ML estimates for materials that may not exist:

crystal	space group	system	method	IP [eV]
MgHgZn₂S₄	I-42m, tetragonal	(001) face, from the bulk band edges	ML-DFT-HSE06	6.48
Fe2O3	Pc	(110) surface, from the bulk band edges	ML-r2SCAN+U	6.97
C₁₂H₆I₂Au₂FeN₈	C2/c, monoclinic	(001) face, from the bulk band edges	ML-DFT-HSE06	5.82
CrWF₇	P-1, triclinic	(11-1) face, from the bulk band edges	ML-DFT-r2SCAN	6.77
K₂UTe₂O₁₀	C2/m, monoclinic	(001) face, from the bulk band edges	ML-DFT-HSE06	6.71
Rb2Na2GeO4	P-1	(010) surface, from the bulk band edges	ML-DFT-r2SCAN	3.24
Ca₂V₂O₇	C2/m, monoclinic	(021) face, from the bulk band edges	ML-DFT-r2SCAN	7.82
AgCoF₆	P-1, triclinic	(101) face, from the bulk band edges	ML-DFT-HSE06	10.45
Mg₃H₄O	P3m1, trigonal	(11-20) face, from the bulk band edges	ML-DFT-r2SCAN	5.87
B2O3	Ia-3	(110) surface, from the bulk band edges	ML-DFT-r2SCAN	8.93
AgZn2WO6	P21/c	(010) surface, from the bulk band edges	ML-DFT-r2SCAN	6.42
CaB₂C₂	Cmce, orthorhombic	(111) face, from the bulk band edges	ML-DFT-HSE06	4.13
MgZnTe₂	I-42d, tetragonal	(110) face, from the bulk band edges	ML-r2SCAN+rVV10	5.76
BiSeO₃	P-1, triclinic	(001) face, from the bulk band edges	ML-r2SCAN+rVV10	5.84
CaTiO₃	R-3c, rhombohedral	(10-11) face, from the bulk band edges	ML-DFT-HSE06	7.45
ZnCdTe₂	Pmn2₁, orthorhombic	(100) face, from the bulk band edges	ML-r2SCAN+rVV10	5.38
Cr2SnTeO8	Cmmm	(112) surface, from the bulk band edges	ML-r2SCAN+U	6.75
AlCrO₄F	C2/m, monoclinic	(103) face, from the bulk band edges	ML-DFT-HSE06	9.97
BaSnS₃	Pnma, orthorhombic	(100) face, from the bulk band edges	ML-DFT-r2SCAN	6.12
MgCd₇Te₈	F-43m, cubic	(110) face, from the bulk band edges	ML-DFT-HSE06	5.85
CuIrSeS	I2₁2₁2₁, orthorhombic	(011) face, from the bulk band edges	ML-DFT-HSE06	5.54
Sr₂Zn₃O₄Br₂	I4/mmm, tetragonal	(103) face, from the bulk band edges	ML-DFT-HSE06	5.50
BaO	Fm-3m, cubic	(110) face, from the bulk band edges	ML-DFT-r2SCAN	3.17
CuAu₂TaTe₄	P4₂/n, tetragonal	(100) face, from the bulk band edges	ML-DFT-r2SCAN	4.74
K₂Mg₂NiH₆	Pnma, orthorhombic	(110) face, from the bulk band edges	ML-DFT-r2SCAN	2.69
C₁₀H₈CdCl₂N₂	C2/c, monoclinic	(10-1) face, from the bulk band edges	ML-r2SCAN+rVV10	6.51
SrY₂MgO₅	Pnma, orthorhombic	(010) face, from the bulk band edges	ML-DFT-HSE06	5.33
Sc₂Se₂S	C2/m, monoclinic	(51-1) face, from the bulk band edges	ML-DFT-r2SCAN	5.55
AgCuHfS₃	Cmcm, orthorhombic	(010) face, from the bulk band edges	ML-DFT-HSE06	4.97
NZP-type BaTi₄(PO₄)₆	-	(02-21) face, from the bulk band edges	ML-DFT-r2SCAN	8.22
BaAg2SiSe4	I-42m	(100) surface, from the bulk band edges	ML-r2SCAN+rVV10	4.71
Rb₂Cu₂SnTe₄	Ibam, orthorhombic	(010) face, from the bulk band edges	ML-DFT-HSE06	4.11